Machine-learning estimates, not calculations

Crystal & Space group & Case & Functional & Remark & Result \\
\hline
hafnium silicate & I4_1/amd & Ag–As complex (AgSi–AsO) & ML-predicted HSE & shallow levels aren't counted & (4+/5+) level's depth below the conduction band minimum 6.9 eV \\
m-hafnia & - & Lu–P complex (LuHf–PHf) & surrogate HSE & - & binding energy of the complex for neutral defects (energy cost of separating the pair) 4.27 eV \\
diamond cubic silicon & Fd-3m & vacancy–Cu complex (V_Si–Cu_i) & ML-HSE & - & binding energy of the complex for V_Si⁻ + Cu_i⁺ -> (V_Si-Cu_i)⁰ (energy cost of separating the pair) 1.69 eV \\
cadmium telluride & F-43m & vanadium diffusing interstitially, zinc-blende, charge state +3 & ML-estimated r²SCAN & - & migration barrier 1.07 eV \\
alpha-aluminum oxide & R-3c & Lu–H complex (Lu_Al–H_i) & ML-predicted HSE & - & binding energy of the complex for Lu_Al⁰ + H_i⁻ -> (Lu_Al-H_i)⁻ (energy cost of separating the pair) 0.57 eV \\
4H-SiC & P63mc & Cd on Si's site next to interstitial O & estimated HSE & - & binding energy of the complex for Cd_Si²⁻ + O_i⁰ -> (Cd_Si-O_i)²⁻ (energy cost of separating the pair) 0.1 eV \\
rutile TiO2 & P42/mnm & F on O's site next to Si on O's site & estimated HSE & - & binding energy of the complex for F_O⁺ + Si_O⁶⁺ -> (F_O-Si_O)⁷⁺ (energy cost of separating the pair) -0.08 eV \\
hexagonal boron nitride & - & Ca–Sb complex (CaB–SbB) & estimated HSE & shallow levels aren't counted & (0/+) level's depth below the conduction band minimum 2.36 eV \\
bixbyite indium(III) oxide & Ia-3 & C–O complex (CO–OIn) & estimated HSE & - & binding energy of the complex for C_O²⁺ + O_In⁻ -> (C_O-O_In)⁺ (energy cost of separating the pair) 5.22 eV \\
low quartz (silica) & - & B–Ba complex (BSi–BaSi) & surrogate HSE & - & binding energy of the complex for B_Si⁻ + Ba_Si²⁻ -> (B_Si-Ba_Si)³⁻ (energy cost of separating the pair) -0.95 eV \\
zircon (ZrSiO4) & - & W–Zr complex (WSi–ZrSi) & ML-predicted HSE & - & binding energy of the complex for W_Si⁰ + Zr_Si⁰ -> (W_Si-Zr_Si)⁰ (energy cost of separating the pair) 0.21 eV \\
wurtzite gallium nitride & - & Hf–Sc complex (HfGa–ScGa) & ML-estimated HSE & - & binding energy of the complex for Hf_Ga⁺ + Sc_Ga⁰ -> (Hf_Ga-Sc_Ga)⁺ (energy cost of separating the pair) 0.1 eV \\
cubic aluminum arsenide & - & F–vacancy complex (FAs–VAs) & ML-estimated HSE & - & binding energy of the complex for neutral defects (energy cost of separating the pair) 1.1 eV \\
zincblende gallium arsenide & F-43m & Mn–Zn complex (MnGa–ZnGa) & estimated HSE & - & binding energy of the complex for neutral defects (energy cost of separating the pair) 0.42 eV \\
β-Si3N4 & P63/m & K on Si's site next to interstitial H & ML-estimated HSE & shallow levels aren't counted & (-/0) level relative to the valence band maximum 1.72 eV \\
zinc oxide & P6_3mc & I–vacancy pair moving on the O sublattice, wurtzite, charge state +1 & ML-predicted r²SCAN & - & migration barrier 2.77 eV \\
beta-gallium(III) oxide & - & S–O complex (S_O–O_i) & ML-predicted HSE & shallow levels aren't counted & (2-/0) level relative to the valence band maximum 3.34 eV \\
2H-MoS2 & P63/mmc & interstitial Cu next to interstitial Mn & ML-estimated HSE & shallow levels aren't counted & (0/+) level relative to the valence band maximum 1.19 eV \\
HZO & Pc & Ti–Cr complex (Ti_Hf–Cr_i), an ordered alloy & surrogate HSE & - & binding energy of the complex for neutral defects (energy cost of separating the pair) 1 eV \\
ZrO2 & P42/nmc & Cd migration by the interstitial mechanism, tetragonal, charge +2 & estimated HSE & - & migration barrier 1.85 eV \\
C & Fd-3m & F on C's site next to interstitial F & estimated HSE & shallow levels aren't counted & (0/+) level relative to the valence band maximum 2.52 eV \\
α-quartz GeO2 & P3121 & Cd on Ge's site next to interstitial Li & surrogate HSE & - & binding energy of the complex for Cd_Ge⁺ + Li_i⁺ -> (Cd_Ge-Li_i)²⁺ (energy cost of separating the pair) 0.01 eV \\
CaF2 & Fm-3m & Re on Ca's site next to Ta on Ca's site & surrogate HSE & shallow levels aren't counted & (2+/3+) level relative to the valence band maximum 4.56 eV \\
zinc sulphide & F-43m & Ti diffusing interstitially, zinc-blende, charge state +4 & ML-r²SCAN & - & migration barrier 1.85 eV \\
wurtzite aluminum nitride & - & Li–Sb complex (LiAl–SbAl) & ML-HSE & shallow levels aren't counted & (0/+) level relative to the valence band maximum 0.95 eV \\
periclase (magnesium oxide) & - & Hf–P complex (HfMg–PMg) & surrogate HSE & shallow levels aren't counted & (0/+) level relative to the valence band maximum 5.28 eV \\
yttria & Ia-3 & Ar diffusing interstitially, bixbyite, charge state 0 & surrogate r²SCAN & - & migration barrier 1.31 eV \\